Machine-learning estimates, not calculations

{"compound": "InGaZnO4 (indium gallium zinc oxide)", "space_group": "P2/m, monoclinic", "system": "Vac(In)-Ge(Zn) associate, atomically ordered alloy", "method": "surrogate HSE06", "complex binding energy (neutral defects, energy released on pairing) [eV]": 4.77}
{"compound": "zinc-blende ZnSe", "system": "diffusion of Zn-site W via Zn vacancies, +2 charge state", "method": "ML-r2SCAN", "migration barrier [eV]": 1.95}